Estimates only: a machine-learned model predicted what each named method would give, and no value below is a calculation or measurement. Some random noise has been added.

In the case of an extra Cl atom between lattice sites at the buried interface of Sb (arsenic type)-covered Si(110) (remark: an idealized interface), the segregation energy (best interface site versus semiconductor bulk, negative values favour pile-up) from ML-estimated r2SCAN is about -4.25 eV.
Within the ML-estimated r2SCAN approximation, the interface segregation energy for the Al_i defect at the junction of RhSb and Si(100) (remark: an idealized interface) takes the value -3.0 eV.
In the case of interstitial Pt at the Ti/Si(110) interface (remark: an idealized interface), the dopant segregation energy (best interface site relative to the semiconductor interior, negative if the interface is preferred) from ML-estimated r2SCAN is about -3.4 eV.
Our ML-estimated r2SCAN estimate of the segregation energy for an interstitial Fe atom at the plane of contact between Cr3Si (A15) and Si(100) (remark: an idealized interface) is -2.93 eV.
The ML-estimated r2SCAN data give the dopant segregation energy (best interface site relative to the semiconductor interior, negative if the interface is preferred) for an interstitial O atom located at the Si(111)/Ni3Ge boundary (remark: an idealized interface) as 0.2 eV.
Density functional theory with ML-estimated r2SCAN puts the minimum segregation energy (interface minus semiconductor interior, at the most favourable site) for an interstitial Co atom placed at the K-on-Si(111) interface (remark: an idealized interface) at about -1.2 eV.
